Estimates for ideal, clean interfaces

ML-predicted r2SCAN+rVV10 predicts that Pm-3m HfRu(110) on P-3m1 PtSe2(0001) has an interfacial work of separation of 2.12 J/m².
ML-predicted r2SCAN+rVV10 predicts that P3121 GeO2(10-10) on Pcca BiGaO3(010) has an interfacial work of separation of 1.37 J/m².
ML-predicted r2SCAN+rVV10 predicts that AcCl$_3$ (10$\bar{1}$0)/LiC (112) has an interfacial work of separation of 0.36 J/m².
ML-predicted r2SCAN+rVV10 gives RuTe$_2$ (100)/Ga$_2$Se$_3$ (010) an interfacial work of separation of 0.68 J/m².
ML-predicted r2SCAN+rVV10 gives Sr(111) on Y2SiO5(001) (X2 oxyorthosilicate structure) (remark: this method failed a lab check: a work of adhesion's change between two substrates) an interfacial work of separation of 1 J/m².
ML-predicted r2SCAN+rVV10 gives AlN (0001)B/SiC (111)B (F$\bar{4}$3m) an interfacial work of separation of 3.9 J/m².
ML-predicted r2SCAN+rVV10 predicts that ZrMo$_2$ (110)/Rh (111) has an interfacial work of separation of 5.38 J/m².
ML-predicted r2SCAN+rVV10 gives Nb$_3$Au (111)/TiGa$_3$ (112) an interfacial work of separation of 3.37 J/m².
ML-predicted r2SCAN+rVV10 gives P4/nmm InBi(001) on Aea2 Si2CN4(100) (remark: this method failed a lab check: work of separation) an interfacial work of separation of 0.52 J/m².
ML-predicted r2SCAN+rVV10 gives P63/mmc La(0001) on Pmmn Cu3Ge(001) an interfacial work of separation of 2.57 J/m².
ML-predicted r2SCAN+rVV10 gives Ni$_3$P (101)/hexagonal BN (0001) (remark: this method failed a lab check: work of separation) an interfacial work of separation of 0.59 J/m².
ML-predicted r2SCAN+rVV10 predicts that PtCoO$_2$ (01$\bar{1}$2)/Nb$_2$GaC (10$\bar{1}$0) has an interfacial work of separation of 2.24 J/m².
ML-predicted r2SCAN+rVV10 predicts that YbSi$_2$ (11$\bar{2}$0)/Sr$_2$NI (10$\bar{1}$4) (remark: this method failed a lab check: work of separation) has an interfacial work of separation of 0.79 J/m².
ML-predicted r2SCAN+rVV10 predicts that P63/mmc Zn(0001) on Pnma NaMgF3(010) (remark: this method failed a lab check: work of separation) has an interfacial work of separation of 0.44 J/m².
ML-predicted r2SCAN+rVV10 gives Pnnm Pd2B(010) on P-3m1 SnS2(0001) (remark: this method failed a lab check: work of separation) an interfacial work of separation of 1.06 J/m².
ML-predicted r2SCAN+rVV10 gives Cu (111)/BaMg$_2$As$_2$ (0001) (remark: this method failed a lab check: work of separation) an interfacial work of separation of 1.44 J/m².
ML-predicted r2SCAN+rVV10 predicts that AlTi$_4$N$_3$ (0001)/Ca (111) has an interfacial work of separation of 2.27 J/m².
ML-predicted r2SCAN+rVV10 gives Fm-3m Al(110) on P4132 Mo3Al2C(110) an interfacial work of separation of 3.45 J/m².
ML-predicted r2SCAN+rVV10 predicts that F-43m BN(110) on C2/c LiTa3O8(110) has an interfacial work of separation of 1.5 J/m².
ML-predicted r2SCAN+rVV10 predicts that ZrMo$_2$ (110)/CaTiO$_3$ (001) (remark: this method failed a lab check: work of separation) has an interfacial work of separation of 2.59 J/m².
ML-predicted r2SCAN+rVV10 gives Cr$_3$C$_2$ (001)/InAs (100) (remark: this method failed a lab check: work of separation) an interfacial work of separation of 2.77 J/m².
ML-predicted r2SCAN+rVV10 predicts that TiIr$_3$ (110)/Cu (111) has an interfacial work of separation of 3.88 J/m².
ML-predicted r2SCAN+rVV10 predicts that Fd-3m LuIr2(111) on R-3c NdAlO3(0001) (remark: this method failed a lab check: work of separation) has an interfacial work of separation of 2.04 J/m².
ML-predicted r2SCAN+rVV10 gives P-3m1 SiTe2(01-11) on F-43m CdTe(110) (remark: this method failed a lab check: work of separation) an interfacial work of separation of 0.18 J/m².
ML-predicted r2SCAN+rVV10 predicts that Pt (110)/Ga$_2$Te$_5$ (100) (remark: this method failed a lab check: work of separation) has an interfacial work of separation of 2.34 J/m².
ML-predicted r2SCAN+rVV10 gives Fe (110)/ZrC (100) an interfacial work of separation of 3.07 J/m².
ML-predicted r2SCAN+rVV10 predicts that Zr (0001)/TaB$_2$ (0001) has an interfacial work of separation of 7.39 J/m².
ML-predicted r2SCAN+rVV10 gives P63/mcm Hf5Si3(10-10) on R-3c Ga2O3(01-12) (remark: this method failed a lab check: work of separation) an interfacial work of separation of 3.23 J/m².
ML-predicted r2SCAN+rVV10 gives Cmcm YGe(001) on Pm-3m BaSnO3(100) (remark: this method failed a lab check: work of separation) an interfacial work of separation of 2.49 J/m².
ML-predicted r2SCAN+rVV10 gives Ba$_2$ZnSb$_2$ (010)/CuBS$_2$ (101) an interfacial work of separation of 1.07 J/m².
ML-predicted r2SCAN+rVV10 gives NdPt$_2$ (100)/Zr$_2$InN (0001) an interfacial work of separation of 3.73 J/m².
ML-predicted r2SCAN+rVV10 predicts that Mo$_2$N (101)/RbI (110) (remark: this method failed a lab check: work of separation) has an interfacial work of separation of 0.48 J/m².